| crystal | symmetry | system | theory | remark | result |
|---|---|---|---|---|---|
| monolayer phosphorene/As(01-12) interface | - | - | ML-r2SCAN+rVV10 with HSE06 band edges | this method failed a lab check | n-type barrier height 0.61 eV |
| amorphous SiO2/HfO2 gate stack with 75% Ca–25% Tl oxide dipole layer | - | - | ML-r2SCAN meta-GGA | a learned potential made the glass; this method failed a lab check; the HfO2 is largely crystalline | change in threshold voltage -0.967 V |
| Sm2EuBeO5 | P21/c | O vacancy | ML-HSE06 hybrid DFT | further charges may be stable; 4f levels left out | (0/+1) charge transition level above the VBM 1.33 eV |
| Cu17Pd2(10-12) surface | No. 187 | - | ML-r2SCAN meta-GGA | - | surface energy σ 1.65 J/m^2 |
| Fr2TeO2F4 | No. 12 | - | ML-r2SCAN meta-GGA | without LO-TO splitting | ω_max(Γ) 827 cm^-1 |
| WNiMg2O6 | No. 14 | - | ML-r2SCAN+U+rVV10 | - | conduction-band effective mass 3.3 m₀ |
| PbTiO3/LaAlO3 interface grown on CaTiO3(001) | - | - | an ML model of a dielectric-dependent hybrid+SOC | this method failed a lab check | valence band offset of PbTiO3 with respect to LaAlO3 1.38 eV |
| KAlAs2S5 | P1 | neutral K vacancy, K-rich | ML-r2SCAN+rVV10 | - | defect formation energy 4.17 eV |
| I41/a SrWO4(101) on R-3c IrF3(0001) | - | - | ML-r2SCAN+rVV10 with HSE06 band edges | - | valence band offset of SrWO4 with respect to IrF3 -1.96 eV |
| In2Al4Zr3N10 | No. 63 | - | ML-r2SCAN meta-GGA | - | shear modulus G 105 GPa |
| Ca2GeTe4(100) surface | No. 62 | - | ML-r2SCAN meta-GGA | - | ionization energy 5.49 eV |
| In0.3125Ga0.6875As0.4375P0.5625/InAsP (31.25% P) interface grown on GaAs(001) | - | - | ML-HSE06+SOC | this method failed a lab check | conduction band offset of InAs0.6875P0.3125 with respect to In0.3125Ga0.6875As0.4375P0.5625 -0.48 eV |
| MgBiKBr6 | No. 149 | - | ML-r2SCAN and r2SCAN+rVV10 | - | ε(0) 7.4 |
| amorphous Si62Ge4S34 | - | - | an ML model of a learned potential | - | density 2.71 g/cm3 |
| monolayer BiOCl on Zr(0001) | - | - | ML-r2SCAN+rVV10 with HSE06 band edges | this method failed a lab check | n-type barrier height 0.60 eV |
| Y2Ti4Nb4C7 | C2/m | (31-1) surface | ML-RPBE | - | carbon adsorption energy calculated with the RPBE functional 0.15 eV |